Machine-learning estimates, not calculations

{"formula": "Fm-3m SrF2(110) on P-4m2 Ga2AsP(112) [zincblende (110)]", "xc": "estimated r2SCAN+rVV10", "work per unit area to separate the interface into two free surfaces [J/m²]": 0.7}
{"formula": "tetragonal pentatantalum trisilicide (101)/cubic ScNiBi (110) stack", "xc": "estimated r2SCAN+rVV10", "remark": "this method failed a lab check: work of separation", "work per unit area to separate the interface into two free surfaces [J/m²]": 2.7}
{"formula": "face-centered cubic platinum (111)/cubic zirconium oxysulfide (100) stack", "xc": "estimated r2SCAN+rVV10", "remark": "this method failed a lab check: work of separation", "work per unit area to separate the interface into two free surfaces [J/m²]": 2}
{"formula": "trigonal discandium carbide (0001)/hafnium oxide (010) (Pbca) stack", "xc": "estimated r2SCAN+rVV10", "remark": "this method failed a lab check: work of separation", "work per unit area to separate the interface into two free surfaces [J/m²]": 2.8}
{"formula": "face-centered cubic gold (100)/face-centered cubic rhodium (111) stack", "xc": "estimated r2SCAN+rVV10", "work per unit area to separate the interface into two free surfaces [J/m²]": 3.2}
{"formula": "413 MAX phase AlTi₄N₃ (0001)/corundum-type chromia (011̄2) stack", "xc": "estimated r2SCAN+rVV10", "remark": "this method failed a lab check: work of separation", "work per unit area to separate the interface into two free surfaces [J/m²]": 4.5}
{"formula": "tetragonal Hf₅Te₄ (110)/tetragonal yttrium disilicide (001) stack", "xc": "estimated r2SCAN+rVV10", "work per unit area to separate the interface into two free surfaces [J/m²]": 1.1}
{"formula": "tetragonal tantalum arsenide (001)/cubic gallium antimonide (100) stack", "xc": "estimated r2SCAN+rVV10", "remark": "this method failed a lab check: work of separation", "work per unit area to separate the interface into two free surfaces [J/m²]": 3}
{"formula": "tetragonal tin (101)/orthorhombic Y₃Ge₅ (001) stack", "xc": "estimated r2SCAN+rVV10", "work per unit area to separate the interface into two free surfaces [J/m²]": 1.2}
{"formula": "orthorhombic strontium pyrotantalate (010)/cubic lithium bromide (100) stack", "xc": "estimated r2SCAN+rVV10", "work per unit area to separate the interface into two free surfaces [J/m²]": 0.6}
{"formula": "trigonal tin disulfide (0001)/orthorhombic calcium sulfate (100) stack", "xc": "estimated r2SCAN+rVV10", "work per unit area to separate the interface into two free surfaces [J/m²]": 0.2}
{"formula": "R-3m RbSmSe2(0001) on P63mc BeO(10-10)", "xc": "estimated r2SCAN+rVV10", "work per unit area to separate the interface into two free surfaces [J/m²]": 0.3}